According to ML-DFT (r2SCAN), NiCaSi2 [P31m] has an imaginary part of the interband dielectric function at 0.5 eV of 14.7. At the ML-DFT (r2SCAN) level, Ti3NbSc2 [P-3m1] shows an imaginary part of the interband dielectric function at 0.5 eV of 83. At the ML-DFT (r2SCAN) level, BaIrSi2In4 [R-3m] shows an imaginary part of the interband dielectric function at 0.5 eV of 35.2. According to ML-r2SCAN+U, Ni15Ga25Hf2O3 [Pmmm] has an imaginary part of the interband dielectric function at 0.5 eV of 63. At the ML-DFT (r2SCAN) level, MnNi6Cr [P-6m2] shows an imaginary part of the interband dielectric function at 0.5 eV of 92. According to ML-DFT (r2SCAN), Cu2LaGe2 [I4/mmm] has an imaginary part of the interband dielectric function at 0.5 eV of 17.4. According to ML-DFT (r2SCAN), Al4IrSc [Pmma] has an imaginary part of the interband dielectric function at 0.5 eV of 22.7. According to ML-DFT (r2SCAN), Y2Ru5AlSi2 [P4/mbm] has an imaginary part of the interband dielectric function at 0.5 eV of 58. According to ML-DFT (r2SCAN), MnPd9Al2 [P4/mmm] has an imaginary part of the interband dielectric function at 0.5 eV of 84. At the ML-DFT (r2SCAN) level, Nb5Sn3As [P63/mcm] shows an imaginary part of the interband dielectric function at 0.5 eV of 76. At the ML-DFT (r2SCAN) level, InAl5Sr2 [Cmcm] shows an imaginary part of the interband dielectric function at 0.5 eV of 48. According to ML-DFT (r2SCAN), Rh2GaInNb2Sc2 [P-62m] has an imaginary part of the interband dielectric function at 0.5 eV of 54. According to ML-DFT (r2SCAN), AlPtNiLa [R3m] has an imaginary part of the interband dielectric function at 0.5 eV of 57. At the ML-DFT (r2SCAN) level, Ru2Ga8V6TiF [P4/mmm] shows an imaginary part of the interband dielectric function at 0.5 eV of 55. At the ML-DFT (r2SCAN) level, Ga5Ni2Zr [R3m] shows an imaginary part of the interband dielectric function at 0.5 eV of 37.8. According to ML-DFT (r2SCAN), RuTi8Br3O4 [Imm2] has an imaginary part of the interband dielectric function at 0.5 eV of 32.8. According to ML-DFT (r2SCAN), Ta4CaS8 [P6_3/mmc] has an imaginary part of the interband dielectric function at 0.5 eV of 3.81. According to ML-r2SCAN+rVV10, PSe [P-3m1] has an imaginary part of the interband dielectric function at 0.5 eV of 5.1. At the ML-DFT (r2SCAN) level, Ag4NiZn6Ca13 [Pmn2_1] shows an imaginary part of the interband dielectric function at 0.5 eV of 101. According to ML-DFT (r2SCAN), BiY3Ni4Ba2 [P-4m2] has an imaginary part of the interband dielectric function at 0.5 eV of 52. At the ML-DFT (r2SCAN) level, ZnCuSc [C2/m] shows an imaginary part of the interband dielectric function at 0.5 eV of 76. At the ML-DFT (r2SCAN) level, NiCoLa4Ca4 [P-3m1] shows an imaginary part of the interband dielectric function at 0.5 eV of 72. According to ML-DFT (r2SCAN), AlAg2Mg [P4/mmm] has an imaginary part of the interband dielectric function at 0.5 eV of 25.1. According to ML-DFT (r2SCAN), Pt2MoTa [P4/mmm] has an imaginary part of the interband dielectric function at 0.5 eV of 47. At the ML-DFT (r2SCAN) level, Y9Fe2Ag2Ir6N9 [R3m] shows an imaginary part of the interband dielectric function at 0.5 eV of 38.9. At the ML-DFT (r2SCAN) level, MoFe6Nb [Cmmm] shows an imaginary part of the interband dielectric function at 0.5 eV of 64. At the ML-DFT (r2SCAN) level, Ga5SnPd6 [Cmmm] shows an imaginary part of the interband dielectric function at 0.5 eV of 60. According to ML-DFT (r2SCAN), Ta2NbAg3 [Pmma] has an imaginary part of the interband dielectric function at 0.5 eV of 73. According to ML-DFT (r2SCAN), La3PS2 [C2/m] has an imaginary part of the interband dielectric function at 0.5 eV of 8.2. According to ML-DFT (r2SCAN), Zr2Sc4OS [P2/m] has an imaginary part of the interband dielectric function at 0.5 eV of 47. At the ML-DFT (r2SCAN) level, ZnMo24Si7 [Im-3] shows an imaginary part of the interband dielectric function at 0.5 eV of 81. According to ML-DFT (r2SCAN), Sn2InSr2 [Ibam] has an imaginary part of the interband dielectric function at 0.5 eV of 22.5.